# Approximate values from a learned model for real and hypothetical materials

With ML-DFT-r2SCAN, we obtain for the (210) surface of GaSeBi2 (P-4m2) a surface formation energy of 0.2 J/m^2. With ML-r²SCAN+rVV10, we obtain for amorphous Hf64Lu36 oxynitride with 35% N (remark: a learned potential made the glass) a volumetric mass density of 9.8 g/cm^3. With ML-DFT-HSE06, we obtain for N on O's site in SnGeO4 (Cmmm) (remark: further charges may be stable) a (-/0) thermodynamic transition level above the valence band edge of 2.3 eV. With ML-DFT-r2SCAN, we obtain for Ca3Fe (Pnma) a ρ(300 K) of 55 μΩ·cm. Calculations on SiOCl2 (Pna21) with ML-DFT-r2SCAN yield a bulk modulus B0 of 8 GPa. Calculations on SrCa2Al4In2S12 (C2/c) with ML-DFT-r2SCAN yield a G-modulus of 26 GPa. With ML-r²SCAN+rVV10 with HSE06 band edges, we obtain for the tetragonal HgCdTe₂(100) [zincblende (110)]/cubic silicon(111) interface, fit 2 a valence band discontinuity ΔEv (positive if higher in HgCdTe₂) of -0.3 eV. With ML-DFT-r2SCAN, we obtain for monoclinic La₈O₃N₄ (C2/m) a predicted band gap of 0.0 eV.